Calculated results with some random noise added

Formula & Space group & System & Functional & Remark & Result \\
\hline
alpha-quartz SiO2 & P3221 & C on Si's site next to Mg on Si's site & approximate HSE & C_Si–Mg_Si can rearrange into a lower defect & binding energy (positive if they attract) (C_Si(0) + Mg_Si(-2) → C_Si–Mg_Si(-2)) 1.1 eV \\
α-aluminum oxide & R$\bar{3}$c, #167 & $\mathrm{Ge_{Al}}$-$\mathrm{Zr_{Al}}$ pair & approximate HSE & - & binding energy (positive if they attract) (Fermi level at the valence band's top) -0.09 eV \\
monoclinic hafnia & P2$_{1}$/c, #14 & $\mathrm{Ca_{Hf}}$-$\mathrm{Cu_{i}}$ pair & approximate HSE & - & binding energy (positive if they attract) (Ca_Hf(-2) + Cu_i(-1) → Ca_Hf–Cu_i(-3)) 0.29 eV \\
monoclinic ordered Hf$_{0.5}$Zr$_{0.5}$O$_{2}$ & Pc, #7 & $\mathrm{Si_{Hf}}$-$\mathrm{V_{Hf}}$ pair, an ordered alloy & approximate HSE & the host may rearrange around Si_Hf–v_Hf(-1); the host may rearrange around v_Hf(-1); v_Hf can rearrange into a lower defect & binding energy (positive if they attract) (Si_Hf(0) + v_Hf(-1) → Si_Hf–v_Hf(-1)) 0.9 eV \\
gallium(III) nitride (GaN) & - & $\mathrm{O_{N}}$-$\mathrm{V_{N}}$ pair & approximate HSE & - & binding energy (positive if they attract) (between neutral defects) 1.02 eV \\